{"compound": "Ba-Ca-Ta-Ru compound Ba₅Ca₄Ta₁₀Ru₂", "space_group": "Cmme, orthorhombic", "system": "(112) surface", "method": "ML-r2SCAN meta-GGA", "work function [eV]": 2.58}
{"compound": "P63/mmc Mg(10-10) on P21212 Pd7Se4(110)", "method": "ML-r2SCAN+rVV10", "remark": "this method failed a lab check", "work of separation [J/m²]": 2.66}
{"compound": "CuSiZrS₄", "space_group": "P4/nmm, tetragonal", "method": "ML-r2SCAN meta-GGA", "formation energy [eV/atom]": -0.94}
{"compound": "MgIn2TeSe3", "space_group": "P1", "method": "ML-r2SCAN and r2SCAN+rVV10", "electronic permittivity": 6.44}
{"compound": "TiAl (101) bonded to ZnTiO₃ (0001) (ilmenite structure)", "method": "ML-r2SCAN+rVV10", "remark": "this method failed a lab check", "work of separation [J/m²]": 1.76}
{"compound": "Na₂Cr₂(Y₂O₄)(SO₃)₂·2H₂O", "space_group": "C2/c, monoclinic", "method": "ML-r2SCAN+U+rVV10", "bulk modulus [GPa]": 74}
{"compound": "potassium copper fluoride K₂CuF₄", "space_group": "P2₁/c, monoclinic", "method": "ML-HSE06 hybrid DFT", "electronic permittivity": 2.05}
{"compound": "AgSeO₄", "space_group": "C2/c, monoclinic", "method": "ML-r2SCAN and HSE06", "static dielectric constant": 6.6}
{"compound": "bcc Sr", "system": "indium dissolved at low concentration", "method": "ML-r2SCAN meta-GGA", "heat of solution from its element [eV]": -0.49}
{"compound": "SrSnO3/CaTiO3 on BaTiO3(001)", "method": "an ML model of a dielectric-dependent hybrid + spin-orbit coupling", "remark": "this method failed a lab check", "electron barrier from the first layer into the second [eV]": 0.01}
{"compound": "Ba7Ru16CaO48", "space_group": "P31m", "method": "ML-HSE06 hybrid DFT", "estimated band gap [eV]": 1.95}
{"compound": "Ca-Y-Au compound Ca₅YAu₆", "space_group": "Immm, orthorhombic", "method": "ML-r2SCAN meta-GGA", "plasma frequency [eV]": 5.45}
{"compound": "ordered Cd₀.₅Zn₀.₅S", "space_group": "P-4m2, tetragonal", "method": "ML-r2SCAN+rVV10", "mean linear thermal expansion at 300 K [ppm/K]": 5.5}
{"compound": "tin telluride SnTe", "space_group": "P4₂/m, tetragonal", "system": "Mg interstitial defect (Mgᵢ)", "method": "an ML model of the study of a defect (r2SCAN, against HSE06's band edges)", "remark": "further charges may be stable", "defect's formation energy in mid-gap, under the growth that favours it [eV]": 1.15}
{"compound": "Sb", "space_group": "R-3m, rhombohedral", "system": "aluminum dissolved at low concentration", "method": "ML-r2SCAN+rVV10", "heat of solution from its element [eV]": 0.34}
{"compound": "yttrium silver indium antimonide YAgInSb", "space_group": "P4/nmm, tetragonal", "system": "(101) surface", "method": "ML-r2SCAN meta-GGA", "work function [eV]": 4.14}
{"compound": "AgTa₀.₂₅Sb₀.₇₅O₃/PbSn₀.₂₅Ti₀.₇₅O₃ heterojunction on Ba₀.₅Sr₀.₅Zr₀.₇₅Hf₀.₂₅O₃(001)", "method": "an ML model of a dielectric-dependent hybrid + spin-orbit coupling", "remark": "this method failed a lab check", "electron barrier from the first layer into the second [eV]": 0.98}
{"compound": "amorphous Ba74Mo14Al12 oxide", "method": "ML-r2SCAN meta-GGA", "remark": "a learned potential made the glass", "static dielectric constant": 15.4}
{"compound": "LiEr3In4", "space_group": "Im-3m", "method": "ML-r2SCAN+rVV10", "shear modulus [GPa]": 28.7}
{"compound": "In₀.₃₇₅Ga₀.₆₂₅As₀.₃₇₅Sb₀.₆₂₅/InAs₀.₅₆₂₅P₀.₄₃₇₅ heterojunction on InP(001)", "method": "ML-HSE06 + spin-orbit coupling", "remark": "this method failed a lab check", "electron barrier from the first layer into the second [eV]": -0.35}
{"compound": "Fe3Si4O10(OH)2", "space_group": "P1", "method": "ML-r2SCAN+U", "shear modulus [GPa]": 26.2}
{"compound": "NiAl (110)/monolayer PtS₂", "method": "ML-r2SCAN+rVV10 with HSE06 band edges", "remark": "this method failed a lab check", "electron barrier [eV]": 1.22}
{"compound": "rubidium titanium fluoride RbTiF₅", "space_group": "Imma, orthorhombic", "method": "ML-HSE06 hybrid DFT", "electronic permittivity": 2.14}
{"compound": "La3Sn7 on GaN(0001)", "method": "ML-r2SCAN meta-GGA", "interface energy [J/m²]": 0.96}